Estimates for ideal, clean interfaces

crystal, method, work of interfacial separation [J/m²]
Ti6O(10-10) grown on Zr2Ni(110), ML-r2SCAN+rVV10, 4